# Surrogate-model predictions for possibly hypothetical materials

α-Ta, Rh at infinite dilution by ML-r2SCAN → solution energy relative to the elemental solute -1.49 eV
trigonal BiSeBr (space group P3m1, No. 156) by ML-r²SCAN+rVV10 → CBM effective mass 0.273 mₑ
a-HfTaTiOx (Hf:Ta:Ti = 56:36:8) by ML-r²SCAN+rVV10 (remark: a learned potential made the glass) → density ρ 8.44 g/cc
a-PbNbBiBaOx (Pb:Nb:Bi:Ba = 48:26:14:12) by ML-r²SCAN+rVV10 (remark: a learned potential made the glass) → elastic modulus 35.3 GPa
NaSmSe2 (space group R-3m), Mg on Na's site by ML-HSE06 (remark: further charges may be stable; 4f levels left out) → (0/+1) CTL above the VBM 2.53 eV
a-Si-Ba-Al-B-O-N (cation ratio Si:Ba:Al:B = 37:35:23:5, N/(N+O) = 0.57) by ML-r²SCAN+rVV10 (remark: a learned potential made the glass) → density ρ 4.06 g/cc
VPd2 on a 3C-SiC (001) substrate by ML-r²SCAN with HSE06 band edges (remark: this method failed a lab check) → Schottky barrier Φ_n 0.63 eV
monolayer GeS on Os(10-10) by ML-r²SCAN+rVV10 → energy per unit area to separate the interface into unrelaxed slabs 3.54 J/m^2
β-Al0.5In0.5GaO3/β-(Al0.625Ga0.375)2O3 heterojunction, strained to β-AlGaO3 (001) by an ML model of a dielectric-dependent hybrid with spin–orbit coupling (remark: this method failed a lab check) → valence band discontinuity ΔE_v (positive if higher in β-Al0.5In0.5GaO3) 0.56 eV
rhombohedral Zr3N2(01-15) (space group R-3c, No. 167) by ML-r2SCAN → WF 3.11 eV
Y2C on a 3C-SiC (001) substrate by ML-r²SCAN with HSE06 band edges (remark: this method failed a lab check) → Schottky barrier Φ_n 0.47 eV
orthorhombic Li6MgTe4 (space group Cmcm, No. 63), T = 300 K by ML-r²SCAN+rVV10 → κ_L (isotopically pure) 1.59 W m-1 K-1
orthorhombic MgCaO2 (space group Cmce, No. 64) by ML-r2SCAN → ε(0) 14.5
Bi2Br3F3 (space group Pnma) by ML-HSE06+D3 → formation enthalpy -1.62 eV atom⁻¹
Ba2Be2OF6 (space group Fd-3m) by ML-HSE06 → estimated band gap 7.83 eV
Ir (001)/cubic perovskite-structured KMgF3 (110) stack by ML-r²SCAN+rVV10 with HSE06 band edges → Schottky barrier Φ_n 4.10 eV
trigonal LiScSe2 (space group P-3m1, No. 164) by ML-r²SCAN+rVV10 → m_h* 0.58 mₑ
Sc3In on amorphous SiO2 by ML-r2SCAN (remark: a learned potential made the glass) → work per unit area to separate the interface without relaxation 2.64 J/m^2
Ti (0001)/scheelite-structured CaMoO4 (001) stack by ML-r²SCAN+rVV10 with HSE06 band edges → Schottky barrier Φ_n 0.58 eV
rhombohedral Sr3ScFeO6(10-11) (space group R-3c, No. 167) by ML-r²SCAN+U → surface energy γ 1.34 J/m^2
triclinic Sb3Te(001) (space group P-1, No. 2) by ML-r²SCAN+rVV10 → surface energy γ 0.26 J/m^2
film of Cmc2_1 Ag2GeS3 (100) on Pm-3m SrTiO3 (100), lattice match 2 by ML-r²SCAN+rVV10 with HSE06 band edges → valence band discontinuity ΔE_v (positive if higher in Ag2GeS3) 1.22 eV
triclinic C15H12N4(001) (space group P-1, No. 2) by ML-r2SCAN → surface energy γ 0.04 J/m^2
monoclinic CuAlSi2N4 (space group Pc, No. 7) by ML-r²SCAN+rVV10 → m_h* 3.8 mₑ